Estimated by a model fitted to DFT

We ran ML-predicted HSE06 on a nearest-neighbor pair of the oxygen vacancy and germanium at a hafnium site in hafnon (HfSiO4) and found that its binding energy with pair and constituents neutral is 1.41 eV. We ran ML-HSE06 on vacancy-assisted Cl on N sites (with V_N) carrying total charge +1 in BN [P63/mmc] (hexagonal) and found that its long-range migration barrier is 5.78 eV. We ran estimated HSE06 on Al substituting for Si directly beside the Cl_i defect in 4H-SiC and found that its energy released by the reaction Al_Si(-1) + Cl_i(-1) → Al_Si–Cl_i(-2) is 0 eV. We ran surrogate HSE06 on F on As's site next to Sn on In's site in CuAu-I ordered InGaAs2 [P-4m2] (an ordered alloy) and found that its binding energy at E_F = mid-gap is 0.12 eV. We ran ML-predicted HSE06 on B substituting for Si with the Zn-on-Si substitution as its nearest neighbour in α-quartz SiO2 [P3221] and found that its binding energy at E_F = the conduction band's bottom is -1.76 eV. We ran ML-predicted HSE06 on one Mg atom in place of a host Zr atom and As on the O sublattice on neighbouring sites in HfZrO4 [Pc] (an ordered alloy) and found that its energy released by the reaction As_O(+5) + Mg_Zr(0) → As_O–Mg_Zr(+5) is 4.13 eV. We ran estimated HSE06 on an extra Cr atom between lattice sites adjacent to one As atom in place of a host In atom in zinc-blende InP [F-43m] (remark: shallow levels aren't counted) and found that its transition level above valence band (+2/+1) is 0.59 eV. When the Be_La-Co_i complex in hexagonal La2O3 is calculated with ML-predicted HSE06 (remark: shallow levels aren't counted), the E(-1/-2) − E_VBM is 4.62 eV.